Surrogate-model predictions

## Ir(111) bonded to BeO(10$\bar{1}$0) (wurtzite type)
surrogate r2SCAN+rVV10 results
remark: this method failed a lab check: a work of adhesion's change between two substrates
work of separation W$_{sep}$: 0.79 J/m2

## cubic RuAl(111) on top of tetragonal HfO$_2$(101)
surrogate r2SCAN+rVV10 results
remark: this method failed a lab check: work of separation
work of separation W$_{sep}$: 1.93 J/m2

## cubic ScPd$_3$(111) on top of rhombohedral Bi(01$\bar{1}$2)
surrogate r2SCAN+rVV10 results
work of separation W$_{sep}$: 1.99 J/m2

## α-Pt$_2$Si(101) on top of cubic V$_3$Sb(111)
surrogate r2SCAN+rVV10 results
work of separation W$_{sep}$: 4.15 J/m2

## tetragonal NbPd$_3$(112) on top of monoclinic Bi$_2$O$_3$(010)
surrogate r2SCAN+rVV10 results
remark: this method failed a lab check: work of separation
work of separation W$_{sep}$: 1.51 J/m2

## Sn(100) bonded to Al-terminated Ta$_2$AlC(0001) (211 MAX type)
surrogate r2SCAN+rVV10 results
remark: this method has passed no lab check, and failed one on pairs that react
work of separation W$_{sep}$: 1.82 J/m2

## P42/n Nb3Si(110) on P63/mcm Ti5Si3(10-10)
surrogate r2SCAN+rVV10 results
work of separation W$_{sep}$: 4.7 J/m2

## C15 ScNi$_2$(100) on top of tetragonal NbAs(001)
surrogate r2SCAN+rVV10 results
work of separation W$_{sep}$: 4.48 J/m2

## F-43m SiC(110) on Pnnm RuSb2(110)
surrogate r2SCAN+rVV10 results
work of separation W$_{sep}$: 2.12 J/m2

## Fm-3m Na2Se(110) on P4/mmm K2PtCl4(001)
surrogate r2SCAN+rVV10 results
work of separation W$_{sep}$: 0.23 J/m2

## P42/mnm MoO2(101) on P63/mmc Ti3Al(0001)
surrogate r2SCAN+rVV10 results
work of separation W$_{sep}$: 4.39 J/m2

## α2-Ti$_3$Al(10$\bar{1}$0) on top of cubic ZrIr$_3$(111)
surrogate r2SCAN+rVV10 results
work of separation W$_{sep}$: 5.41 J/m2